Estimates for ideal, clean interfaces

- hexagonal TiB2(10-11)/tetragonal MgF2(101) interface: ML-estimated r2SCAN+rVV10 (remark: this method failed a lab check: work of separation) interfacial work of separation 0.95 J/m2
- Fm-3m Ac(111) on Pm-3m TbMg(111): ML-estimated r2SCAN+rVV10 interfacial work of separation 1.59 J/m2
- tetragonal MnIr(101)/monoclinic ScNbO4(010) interface: ML-estimated r2SCAN+rVV10 (remark: this method failed a lab check: work of separation) interfacial work of separation 1.34 J/m2
- TiSi2(111) [Fddd]/PbFCl-type NdSF(001) interface: ML-estimated r2SCAN+rVV10 (remark: this method failed a lab check: work of separation) interfacial work of separation 0.71 J/m2